Estimated by a model fitted to DFT

According to ML-HSE06, the B_Hf-Cu_i complex in monoclinic HfO2 [P21/c] (remark: shallow levels aren't counted) has a position of the +2/+1 level above the VBM of 0.88 eV.

According to ML-HSE06, a vacancy of W next to interstitial F in bulk 2H-WS2 has an energy lowering upon pairing, v_W(-2) + F_i(-1) → v_W–F_i(-3) of -0.09 eV.

At the ML-estimated HSE06 level, the nearest-neighbour configuration of the O vacancy and substitutional Hf on the Sc site in C-type Sc2O3 shows an energy released by the reaction Hf_Sc(0) + v_O(0) → Hf_Sc–v_O(0) of 0.44 eV.

At the surrogate HSE06 level, In on Zr's site next to Sc on Zr's site in monoclinic ZrO2 [P21/c] shows a binding energy of the -2 complex of -0.14 eV.

At the surrogate HSE06 level, the Be_C-Ga_Si complex in 4H-SiC shows a binding energy (positive if they attract) (Be_C(-2) + Ga_Si(-1) → Be_C–Ga_Si(-3)) of -1.54 eV.

At the estimated HSE06 level, substitutional C on the O site and Ti substituting for Ce on neighbouring sites in ceria (CeO2) [Fm-3m] shows a binding energy (attraction positive) for C_O(+6) + Ti_Ce(0) → C_O–Ti_Ce(+6) of 1.55 eV.

At the ML-r2SCAN level, Hf migration by the vacancy mechanism in GaSb [F-43m] (zinc-blende, on Ga's site, paired with a vacancy of Ga, charge -2) shows a diffusion barrier of 2 eV.

According to ML-predicted HSE06, a complex of La on the Al site and a Ta_La substitution in rhombohedral LaAlO3 has an energy gain upon La_Al(0) + Ta_La(0) → La_Al–Ta_La(0) of 0.54 eV.

According to ML-estimated HSE06, one Cr atom in an interstitial position and the Cl_i defect on neighbouring sites in diamond (remark: shallow levels aren't counted) has a +2/+1 thermodynamic level (from VBM) of 1.21 eV.

At the ML-predicted HSE06 level, the Cl_i-H_i complex in sinoite (Si2N2O) shows a pair binding energy (Cl_i(-1) + H_i(+1) → Cl_i–H_i(0)) of 2.25 eV.

According to ML-predicted HSE06, the nearest-neighbour configuration of substitutional Zr on the Be site and Ga on the Be sublattice in wurtzite BeO has an energy released by the reaction Ga_Be(+1) + Zr_Be(+2) → Ga_Be–Zr_Be(+3) of -1.37 eV.

According to surrogate HSE06, a complex of one Al atom in place of a host Ga atom and substitutional Fe on the Ga site at nearest-neighbour separation in zinc-blende GaAs has a binding energy when E_F lies at mid-gap of 0.02 eV.

According to ML-predicted HSE06, Sn at an Al site paired with a V_As vacancy in zinc-blende AlAs [F-43m] has a Fermi-level-dependent binding energy at the valence band's top of -0.07 eV.

At the ML-estimated HSE06 level, a complex of C on the Al sublattice and the H_i defect at nearest-neighbour separation in wurtzite AlN shows a complex binding energy for total charge -4 of 0.73 eV.

According to ML-estimated HSE06, the N_O-C_i pair in MgO [Fm-3m] (remark: shallow levels aren't counted) has a transition level above valence band (-1/-2) of 5.84 eV.

At the estimated HSE06 level, a complex of a Cu interstitial and an O atom at an interstitial site in Si-I (remark: shallow levels aren't counted) shows a depth of the +1/0 level below the CBM of 0.07 eV.